# A fitted model's guesses for materials that may not exist

At the ML-HSE06 hybrid DFT level, the As4 Be1 Ga2 Si1(110) surface in #121 (from the bulk band edges) shows an E_vac − E_VBM of 5.43 eV.

According to ML-HSE06 hybrid DFT, the (01-12) surface of BiAs3O9 in P-3m1 (from the bulk band edges) has an E_vac − E_VBM of 8.72 eV.

At the ML-HSE06 hybrid DFT level, the (100) face of yttrium gallium oxide (YGaO3) in #62 (from the bulk band edges) shows an E_vac − E_VBM of 7.79 eV.

According to ML-HSE06 hybrid DFT, the (110) face of aluminum iron oxide (Al4Fe2O9) in #31 (from the bulk band edges) has an E_vac − E_VBM of 7.87 eV.

According to ML-HSE06 hybrid DFT, the (10-14) surface of CsBiS2 in R-3m (from the bulk band edges) has an E_vac − E_VBM of 4.67 eV.

According to ML-HSE06 hybrid DFT, the (001) face of barium indium silver oxide (BaInAgO3) in #15 (from the bulk band edges) has an E_vac − E_VBM of 5.02 eV.

At the ML-HSE06 hybrid DFT level, the (001) face of barium silver thorium sulfide (Ba2Ag2ThS5) in #12 (from the bulk band edges) shows an E_vac − E_VBM of 5.39 eV.

At the ML-r2SCAN meta-GGA level, the C1 Ca1 O3(10-12) surface in #150 (from the bulk band edges) shows an E_vac − E_VBM of 6.58 eV.

According to ML-HSE06 hybrid DFT, the Ag2 Al1 I1 O6(001) surface in #51 (from the bulk band edges) has an E_vac − E_VBM of 6.19 eV.

At the ML-r2SCAN meta-GGA level, the Cl1 La1 O1(001) surface in #129 (from the bulk band edges) shows an E_vac − E_VBM of 7.50 eV.

At the ML-r2SCAN meta-GGA level, the (20-25) face of rubidium thallium mercury fluoride (Rb3Tl3HgF8) in #166 (from the bulk band edges) shows an E_vac − E_VBM of 5.40 eV.

According to ML-HSE06 hybrid DFT, the (101) face of yttrium zirconium zinc sulfide (Y2Zr3Zn9S19) in #51 (from the bulk band edges) has an E_vac − E_VBM of 5.90 eV.

At the ML-HSE06 hybrid DFT level, the Se1 Sr2 Te1(01-18) surface in #166 (from the bulk band edges) shows an E_vac − E_VBM of 4.80 eV.

According to ML-r²SCAN+U, the Ba2 O6 Sr1 Te1(010) surface in #25 (from the bulk band edges) has an E_vac − E_VBM of 5.63 eV.

At the ML-r2SCAN meta-GGA level, the (102) surface of Mg4O3S in I-42m (from the bulk band edges) shows an E_vac − E_VBM of 5.92 eV.

According to ML-HSE06 hybrid DFT, the Ga1 O6 Sb1 Sn1(110) surface in #102 (from the bulk band edges) has an E_vac − E_VBM of 9.11 eV.

According to ML-HSE06 hybrid DFT, the (10-12) face of calcium hafnium titanium sulfide (Ca3HfTi2S9) in #164 (from the bulk band edges) has an E_vac − E_VBM of 6.26 eV.

According to ML-r2SCAN meta-GGA, the (100) face of molybdenum oxide (MoO3) in #130 (from the bulk band edges) has an E_vac − E_VBM of 8.62 eV.

At the ML-HSE06 hybrid DFT level, the (011) face of indium protactinium oxide (InPaO4) in #13 (from the bulk band edges) shows an E_vac − E_VBM of 7.34 eV.

At the ML-HSE06 hybrid DFT level, the As2 O8 Sr1 V1(110) surface in #14 (from the bulk band edges) shows an E_vac − E_VBM of 8.11 eV.

At the ML-HSE06 hybrid DFT level, the (102) surface of Ca3P2 in I-42d (from the bulk band edges) shows an E_vac − E_VBM of 3.73 eV.

At the ML-HSE06 hybrid DFT level, the (010) face of magnesium beryllium telluride (MgBe2Te3) in #9 (from the bulk band edges) shows an E_vac − E_VBM of 5.78 eV.

At the ML-r2SCAN meta-GGA level, the Cd1 I1 In1 O6(10-12) surface in #163 (from the bulk band edges) shows an E_vac − E_VBM of 7.90 eV.

At the ML-r2SCAN meta-GGA level, the Ba4 Na1 O12 Sb3(100) surface in #229 (from the bulk band edges) shows an E_vac − E_VBM of 4.44 eV.

At the ML-r²SCAN+rVV10 level, the F1 O1 Y1(11-20) surface in #166 (from the bulk band edges) shows an E_vac − E_VBM of 6.04 eV.

At the ML-HSE06 hybrid DFT level, the Cs1 H1 O5 Si2(201) surface in #62 (from the bulk band edges) shows an E_vac − E_VBM of 7.60 eV.

According to ML-r2SCAN meta-GGA, the (001) surface of Sc7InS8O32 in P2/c (from the bulk band edges) has an E_vac − E_VBM of 7.10 eV.

At the ML-r²SCAN+U level, the (100) face of sodium lithium tin chloride (Na2LiSnCl6) in #12 (from the bulk band edges) shows an E_vac − E_VBM of 6.05 eV.

At the ML-r2SCAN meta-GGA level, the (110) face of magnesium uranium nitride (Mg3UN4) in #139 (from the bulk band edges) shows an E_vac − E_VBM of 3.95 eV.

According to ML-HSE06 hybrid DFT, the (13-1) surface of C14H11N3S in C2 (from the bulk band edges) has an E_vac − E_VBM of 5.71 eV.

At the ML-HSE06 hybrid DFT level, the N4 Si2 Ti1(11-26) surface in #166 (from the bulk band edges) shows an E_vac − E_VBM of 6.16 eV.

At the ML-HSE06 hybrid DFT level, the Ba2 Cl4 O3 W1(010) surface in #9 (from the bulk band edges) shows an E_vac − E_VBM of 8.02 eV.